Rough figures, taken from calculations and perturbed at random.

For the segregation energy per defect for the Σ = 11 (113) boundary in copper with sulfur segregated to the large-volume substitutional site in a supercell 3 times the base cell, the approximate r²SCAN (Ansatz, on a learned potential's structure, mesh ang: 32) value is about 0.15 eV.
Estimated segregation energy per defect for a Σ11(113) grain boundary in Rh with S in hole 1 (approximate r2SCAN): about -0.84 eV.
If approximate HSE06 (Ansatz, on a learned potential's structure, coarse mesh) is used for the Cu Σ9(221) GB with interstitial C (sites 1 and 3) and substitutional O (large-volume site) and S (small-volume site), the resulting segregation energy per defect is about -0.58 eV.
For a system consisting of a Σ13(134) grain boundary in Cu with substitutional S at the loose site, the approximate r2SCAN segregation energy per defect is -0.82 eV.
For the Σ13(510) boundary of Mo with C segregated to the compact substitutional site, the segregation energy per defect at the approximate r²SCAN (Ansatz, on a learned potential's structure, mesh ang: 32) level of theory is -1.17 eV.
In the case of the W Σ3(112) grain boundary with Si substituted at the tight site, the segregation energy per defect from approximate r²SCAN (VASP, on a learned potential's structure, cutoff ev: 450, mesh ang: 32, semicore: True) is -0.1 eV.
For a Σ19(116) boundary in tungsten with chlorine replacing the host atom at the spacious site, approximate r²SCAN (Ansatz, on a learned potential's structure, mesh ang: 24) gives the segregation energy per defect as about -3.02 eV.
Property: segregation energy per defect; system: a Σ5 (100) twist grain boundary in Cu with a vacancy at the loose site; approximate r²SCAN (Ansatz, on a learned potential's structure, mesh ang: 32) value: -0.60 eV.
According to approximate r²SCAN (VASP, on a learned potential's structure, coarse mesh), the segregation energy per defect for the O-doped Mo Σ13(134) GB (interstitial site 1) equals -2.74 eV.
Modelling a Σ27(115) grain boundary in Co with substitutional B at the tight site with approximate LDA (VASP), one finds that the segregation energy per defect is -2.11 eV.
Applied to the Ru (10-15) GB co-doped with S (interstitial position 3) and O (large-volume substitutional position), approximate r2SCAN gives the segregation energy per defect as -2.0 eV.
For a (10-14) GB in Ru (configuration 2) with interstitial O at site 2, the segregation energy per defect at the approximate LDA (VASP, on a learned potential's structure, relaxed ang: 3) level of theory is -2.22 eV.
The segregation energy per defect obtained with approximate LDA (VASP, on a learned potential's structure) for a (11-22) ruthenium grain boundary with sulfur in interstice 2 and the host atom removed from the spacious site is about -1.7 eV.
Approximate r²SCAN (Ansatz, relaxing) puts the segregation energy per defect for the Co Σ7(123) grain boundary (structure II) interstitially co-doped with P at position 1 and B at positions 2 and 3 at about -1.39 eV.
The approximate r²SCAN (Ansatz, relaxing) result for the segregation energy per defect of the (10-11) ruthenium grain boundary containing an interstitial sulfur impurity in cavity 1 is -1.32 eV.
With exchange and correlation described by approximate r2SCAN, the segregation energy per defect for the S-doped Rh Σ13(134) GB (interstitial site 3) is about -2.41 eV.
For a (10-14) GB in Ru (configuration 2) with interstitial S at site 3, the approximate r²SCAN (VASP, on a learned potential's structure, cutoff ev: 450, mesh ang: 32, semicore: True) segregation energy per defect is -2.9 eV.
